Compound	Space group	Functional	ρ(300 K) [μΩ·cm]
HfTi4C5	I4/mmm	ML-r²SCAN	14.3
LaAl<sub>2</sub>	Imma	ML-r²SCAN	51
Ca<sub>10</sub>Al<sub>5</sub>B<sub>4</sub>Au<sub>6</sub>	C2/m	ML-r²SCAN	65
RhBi<sub>2</sub>	Pa-3	ML-PBEsol + spin-orbit coupling	51
GaCu5	F-43m	ML-r²SCAN	7.3
NbAu	Pm-3m	ML-r²SCAN	17.0
AlPd<sub>3</sub>B	P6/mmm	ML-r²SCAN	18.2
HoPdC2	Amm2	ML-r²SCAN	62
LiTb<sub>4</sub>Ni	P4/mcc	ML-r²SCAN	142
Y3Rh2Ir	P-3m1	ML-PBEsol	7.8
ErHgIn	P6<sub>3</sub>/mmc	ML-r²SCAN	34.8
Sr<sub>3</sub>PaO<sub>6</sub>	P2<sub>1</sub>/c	ML-r²SCAN	119
Ti<sub>2</sub>NbTe<sub>2</sub>	I4/mmm	ML-PBEsol + spin-orbit coupling	38.4
Cu3Mn	Pmmn	ML-r²SCAN	7.0
Ti<sub>2</sub>N	P2/c	ML-r²SCAN	41.7
Ru<sub>2</sub>Sn<sub>3</sub>	P6<sub>3</sub>/mmc	ML-PBEsol + spin-orbit coupling	39.0
TiNbCAs	P6<sub>3</sub>mc	ML-r²SCAN	25.7
Sc<sub>5</sub>Mn<sub>2</sub>CrTeAs<sub>8</sub>	C2/m	ML-PBEsol	70
Nb<sub>4</sub>Ge<sub>3</sub>	P-3m1	ML-r²SCAN	75
Y<sub>2</sub>B<sub>3</sub>Si<sub>5</sub>	Ibam	ML-r²SCAN	22.8
Dy<sub>2</sub>Al<sub>3</sub>Si<sub>2</sub>	C2/m	ML-r²SCAN	15.5
La<sub>3</sub>Pd<sub>5</sub>	Cmcm	ML-r²SCAN	59
ZrScTi<sub>2</sub>Nb<sub>2</sub>Pd<sub>16</sub>	C2/m	ML-PBEsol + spin-orbit coupling	30.4